# Output of a DFT surrogate for real and hypothetical materials (not calculations)

Q: What does ML-r²SCAN give for tetragonal ZrSc4Al5Ga15Au3 (space group P4/mmm)?
A: The absorption cross section per unit volume of a small sphere in water from 400 to 700 nm is 10.5 μm²/μm³.

Q: What does ML-r²SCAN give for tetragonal Tm2CuO4 (space group I4/mmm)?
A: The Young's modulus is 188 GPa.